# Predictions of a model fitted to DFT for materials that may not exist (not first-principles results)

When LaF₃ (Cmcm, #63) is calculated with ML-r²SCAN (remark: without LO-TO splitting), the ω_max(Γ) is 426 cm-1.
When Si4NiAsPd4Pt3 (Cmcm) is calculated with ML-r²SCAN (remark: without LO-TO splitting), the ω_max(Γ) is 403 cm-1.
When SnVO3F (R-3m) is calculated with ML-r2SCAN+rVV10 (remark: without LO-TO splitting), the ω_max(Γ) is 763 cm-1.
When K₃Nb₆S₈N₄ (Imm2, #44) is calculated with ML-r2SCAN+rVV10 (remark: without LO-TO splitting), the ω_max(Γ) is 801 cm-1.
We ran ML-r²SCAN on Ag₃Mg₃SiS₈ (R3̄m, #166) (remark: without LO-TO splitting) and found that its ω_max(Γ) is 386 cm-1.
When In₂VTe₄ (P3̄m1, #164) is calculated with ML-r2SCAN+rVV10 (remark: without LO-TO splitting), the ω_max(Γ) is 219 cm-1.
When Al₂Sn₂Se₅ (Iba2, #45) is calculated with ML-r2SCAN+rVV10 (remark: without LO-TO splitting), the ω_max(Γ) is 418 cm-1.
When TlFeTe₂ (P4₃2₁2, #96) is calculated with ML-r²SCAN (remark: without LO-TO splitting), the ω_max(Γ) is 232 cm-1.
When Ba₅Sr₄Ca₄ (Cm, #8) is calculated with ML-r²SCAN (remark: without LO-TO splitting), the ω_max(Γ) is 154 cm-1.
When Sn16O31 (Amm2) is calculated with ML-PBEsol+U (remark: without LO-TO splitting), the ω_max(Γ) is 782 cm-1.
We ran ML-r²SCAN on SrHfZrCoN₄ (C2/m, #12) (remark: without LO-TO splitting) and found that its ω_max(Γ) is 704 cm-1.
When Ca₂Si₃Ru₂O₁₀ (P4₂/m, #84) is calculated with ML-PBEsol+U (remark: without LO-TO splitting), the ω_max(Γ) is 1039 cm-1.
When ZnAl₂ZrN₄ (Pc, #7) is calculated with ML-r²SCAN (remark: without LO-TO splitting), the ω_max(Γ) is 776 cm-1.
When La2Cu3NiMoO9 (P23) is calculated with ML-r2SCAN+U (remark: without LO-TO splitting), the ω_max(Γ) is 751 cm-1.
We ran ML-r2SCAN+rVV10 on Ca₂Bi₄Sb (I4/mmm, #139) (remark: without LO-TO splitting) and found that its ω_max(Γ) is 173 cm-1.
We ran ML-r²SCAN on KNaS (Pnma, #62) (remark: without LO-TO splitting) and found that its ω_max(Γ) is 243 cm-1.
When Cs3VMo2(SO4)6 (P-1) is calculated with ML-r2SCAN+U (remark: without LO-TO splitting), the ω_max(Γ) is 1306 cm-1.
We ran ML-r²SCAN on BaWO2F4 (P2/c) (remark: without LO-TO splitting) and found that its ω_max(Γ) is 948 cm-1.
We ran ML-r²SCAN on BiInSn₂Te₅ (Cmc2₁, #36) (remark: without LO-TO splitting) and found that its ω_max(Γ) is 180 cm-1.
We ran ML-r2SCAN+rVV10 on Ag6TaVS8 (P-4m2) (remark: without LO-TO splitting) and found that its ω_max(Γ) is 413 cm-1.
We ran ML-r2SCAN+U on CaAgCoF₆ (Cc, #9) (remark: without LO-TO splitting) and found that its ω_max(Γ) is 520 cm-1.
We ran ML-r²SCAN on AgCuF₃ (C2/c, #15) (remark: without LO-TO splitting) and found that its ω_max(Γ) is 497 cm-1.
We ran ML-r2SCAN+rVV10 on Sc₂SiB₂TeS₅ (R3̄, #148) (remark: without LO-TO splitting) and found that its ω_max(Γ) is 891 cm-1.
We ran ML-r2SCANh on LaNb₃O₉ (C2/m, #12) (remark: without LO-TO splitting) and found that its ω_max(Γ) is 941 cm-1.
We ran ML-r²SCAN on Y4N2Se2O (C2/m) (remark: without LO-TO splitting) and found that its ω_max(Γ) is 668 cm-1.
When Sr3Ga6Ir4Ru2 (Fddd) is calculated with ML-r²SCAN (remark: without LO-TO splitting), the ω_max(Γ) is 282 cm-1.
When K₂Ge₄O₇ (P3̄m1, #164) is calculated with ML-r²SCAN (remark: without LO-TO splitting), the ω_max(Γ) is 881 cm-1.
We ran ML-r²SCAN on Cd₄BaS₅ (Cmc2₁, #36) (remark: without LO-TO splitting) and found that its ω_max(Γ) is 317 cm-1.
We ran ML-r²SCAN on LiGaAs₂O₇ (C2, #5) (remark: without LO-TO splitting) and found that its ω_max(Γ) is 953 cm-1.
When CuHg3Se4 (I-42m) is calculated with ML-r2SCAN+rVV10 (remark: without LO-TO splitting), the ω_max(Γ) is 204 cm-1.
We ran ML-r2SCAN+rVV10 on Ba₂S₃ (R3̄, #148) (remark: without LO-TO splitting) and found that its ω_max(Γ) is 430 cm-1.
When Mg₁₀In₃Sb₁₂Pt₅ (Fmm2, #42) is calculated with ML-r2SCAN+rVV10 (remark: without LO-TO splitting), the ω_max(Γ) is 283 cm-1.